# Predictions of a model fitted to DFT for materials that may not exist

With ML-r2SCAN+rVV10, we obtain for AgKCsBr₃ (space group P2₁/m) a cohesion energy of 2.99 eV/atom.
Calculations on C₂₀H₁₄ClBrO₂ (space group P1̄) with ML-r2SCAN+rVV10 shifted to the HSE06 gap yield an estimated absorption threshold measured from the band-gap energy of 0.050 eV.
With ML-r2SCAN meta-GGA, we obtain for Ba₄LiSi₄N₈Br (space group P4nc) a single-crystal elastic constant C44 of 51.0 GPa.
Calculations on SeMnZn₂ (space group P4/mmm) with ML-r2SCAN meta-GGA yield an imaginary part of the dielectric function at 633 nm of 17.2.